Machine-learning estimates, not calculations

[ML-estimated r2SCAN+rVV10] Pd2Si(11-21)/NdCd(111) interface: W_sep = 2.61 J m⁻²
[ML-estimated r2SCAN+rVV10] NdScO3(001)/Cu3TaSe4(110) interface: W_sep = 1.03 J m⁻²
[ML-estimated r2SCAN+rVV10] Pm-3m FeNi3(111) on R-3c AlF3(0001) (remark: this method failed a lab check: work of separation): W_sep = 0.57 J m⁻²
[ML-estimated r2SCAN+rVV10] RuAl(110)/AuBr(001) interface (remark: this method failed a lab check: work of separation): W_sep = 0.79 J m⁻²
[ML-estimated r2SCAN+rVV10] Co2B(211)/NiSi(001) interface: W_sep = 3.85 J m⁻²
[ML-estimated r2SCAN+rVV10] WC(10-10)/In(101) interface: W_sep = 1.86 J m⁻²
[ML-estimated r2SCAN+rVV10] TaNi3(100)/Fe(110) interface: W_sep = 5.09 J m⁻²
[ML-estimated r2SCAN+rVV10] I4/mcm Mo2B(001) on P42/mmc PtS(101) (remark: this method failed a lab check: work of separation): W_sep = 3.42 J m⁻²
[ML-estimated r2SCAN+rVV10] ZrTe2(0001)/V2AlC(0001) interface: W_sep = 1.91 J m⁻²
[ML-estimated r2SCAN+rVV10] CrB4(001)/ZnTe(110) interface (remark: this method failed a lab check: work of separation): W_sep = 1.18 J m⁻²
[ML-estimated r2SCAN+rVV10] Ag(111)/monoclinic MoO2(010) interface: W_sep = 0.83 J m⁻²
[ML-estimated r2SCAN+rVV10] NiGe(101)/NbO(100) interface: W_sep = 3.33 J m⁻²
[ML-estimated r2SCAN+rVV10] TaTe4(110)/AlF3(10-14) interface (remark: this method failed a lab check: work of separation): W_sep = 0.44 J m⁻²
[ML-estimated r2SCAN+rVV10] HfRu(110)/SiC2N4(110) interface (remark: this method failed a lab check: work of separation): W_sep = 1.18 J m⁻²
[ML-estimated r2SCAN+rVV10] Y2BiO2(101)/LuPd(110) interface: W_sep = 1.9 J m⁻²
[ML-estimated r2SCAN+rVV10] YZn(110)/Ti6O(0001) interface: W_sep = 3.11 J m⁻²